# Surrogate-model predictions

When hexagonal Nb₇Os₆B₈ (P6/m) is calculated with ML-r²SCAN (remark: without LO-TO splitting), the highest zone-center phonon is 678 cm⁻¹.
When rhombohedral LaGa₃(BO₃)₄ (R32) is calculated with ML-r²SCAN (remark: without LO-TO splitting), the highest zone-center phonon is 1333 cm⁻¹.
We ran ML-r²SCAN on trigonal Rb₂IrF₆ (P-3m1) (remark: without LO-TO splitting) and found that its highest zone-center phonon is 596 cm⁻¹.
We ran ML-r2SCAN+U on Be3Mn4Si3O12Se (P-43n) (remark: without LO-TO splitting) and found that its highest zone-center phonon is 997 cm⁻¹.
When monoclinic H₁₃C₈N₂O₅ (P2₁) is calculated with ML-r2SCAN+rVV10 (remark: without LO-TO splitting), the highest zone-center phonon is 3563 cm⁻¹.
When monoclinic MnGeZn₅ (C2/m) is calculated with ML-r²SCAN (remark: without LO-TO splitting), the highest zone-center phonon is 245 cm⁻¹.
When hexagonal Ba₃LiCo₂O₇ (P6₃mc) is calculated with ML-r2SCAN+U (remark: without LO-TO splitting), the highest zone-center phonon is 709 cm⁻¹.
When Na5Mn2GaF12 (P-1) is calculated with ML-r2SCAN+U (remark: without LO-TO splitting), the highest zone-center phonon is 538 cm⁻¹.
When BaSr2CaMnSnSe6 (P1) is calculated with ML-r2SCAN+rVV10 (remark: without LO-TO splitting), the highest zone-center phonon is 223 cm⁻¹.
We ran ML-r²SCAN on monoclinic Ta₂Ir₂SnSi (Pm) (remark: without LO-TO splitting) and found that its highest zone-center phonon is 297 cm⁻¹.
We ran ML-r2SCANh on tetragonal BeHgSi₂As₄ (I-4) (remark: without LO-TO splitting) and found that its highest zone-center phonon is 484 cm⁻¹.
We ran ML-r2SCANh on monoclinic CuIrS₂ (C2/m) (remark: without LO-TO splitting) and found that its highest zone-center phonon is 443 cm⁻¹.
We ran ML-PBE0 on monoclinic Hf₃Nb₂Rh₂O₁₄ (C2) (remark: without LO-TO splitting) and found that its highest zone-center phonon is 822 cm⁻¹.
When rhombohedral NaLi₆H₃Cl₄O₇ (R-3) is calculated with ML-HSE06 (remark: without LO-TO splitting), the highest zone-center phonon is 3487 cm⁻¹.
We ran ML-r2SCAN+rVV10 on monoclinic InAlTe₃ (Cc) (remark: without LO-TO splitting) and found that its highest zone-center phonon is 343 cm⁻¹.
We ran ML-r²SCAN on cubic PdAsS (P2₁3) (remark: without LO-TO splitting) and found that its highest zone-center phonon is 333 cm⁻¹.
When Mg(InF3)2(InF6)2 (C2/m) is calculated with ML-r2SCAN+U+rVV10 (remark: without LO-TO splitting), the highest zone-center phonon is 709 cm⁻¹.
We ran ML-r2SCAN+rVV10 on CaZn3Te4 (I-42m) (remark: without LO-TO splitting) and found that its highest zone-center phonon is 213 cm⁻¹.
We ran ML-r²SCAN on orthorhombic SrFeO(AsO₄) (P2₁2₁2₁) (remark: without LO-TO splitting) and found that its highest zone-center phonon is 884 cm⁻¹.
We ran ML-r2SCAN+rVV10 on rhombohedral HfP₂Se₆ (R3) (remark: without LO-TO splitting) and found that its highest zone-center phonon is 491 cm⁻¹.
When Sc4MnSi3 (I4/mcm) is calculated with ML-r²SCAN (remark: without LO-TO splitting), the highest zone-center phonon is 381 cm⁻¹.
We ran ML-r²SCAN on hexagonal Ba₇Al₅Cu₆Pd₁₄ (P-6m2) (remark: without LO-TO splitting) and found that its highest zone-center phonon is 309 cm⁻¹.
We ran ML-r²SCAN on orthorhombic Li₄Ce₆B₂S₁₇ (Cmcm) (remark: without LO-TO splitting) and found that its highest zone-center phonon is 838 cm⁻¹.
When LiNiAsO4 (Imma) is calculated with ML-r2SCAN+U (remark: without LO-TO splitting), the highest zone-center phonon is 816 cm⁻¹.
We ran ML-r²SCAN on monoclinic Sr₈Mn₂Ir₅O₂₃ (C2/c) (remark: without LO-TO splitting) and found that its highest zone-center phonon is 760 cm⁻¹.
When Sr2Ge7O16 (P-4b2) is calculated with ML-HSE06 (remark: without LO-TO splitting), the highest zone-center phonon is 919 cm⁻¹.
When Rb10Ca2Zn3Br20 (P1) is calculated with ML-r2SCAN+rVV10 (remark: without LO-TO splitting), the highest zone-center phonon is 245 cm⁻¹.
We ran ML-r2SCAN+U on trigonal Sr₅FeCoO₇ (P3) (remark: without LO-TO splitting) and found that its highest zone-center phonon is 632 cm⁻¹.
When tetragonal ErSeF (P4/nmm) is calculated with ML-r²SCAN (remark: without LO-TO splitting), the highest zone-center phonon is 342 cm⁻¹.
When tetragonal Tl₄PbSe₃ (I4/mcm) is calculated with ML-r2SCAN+rVV10 (remark: without LO-TO splitting), the highest zone-center phonon is 137 cm⁻¹.
When hexagonal ordered Cs₂.₅Li₀.₅Bi (P6₃/mmc) is calculated with ML-r²SCAN (remark: without LO-TO splitting), the highest zone-center phonon is 312 cm⁻¹.
When YCuZrS4 (Imma) is calculated with ML-r2SCAN+rVV10 (remark: without LO-TO splitting), the highest zone-center phonon is 359 cm⁻¹.